| compound | theory | remark | electron barrier [eV] |
|---|---|---|---|
| Ti5Ge3 on CdS(000-1) | ML-r²SCAN with HSE06 band edges | this method failed a lab check | 0.4 |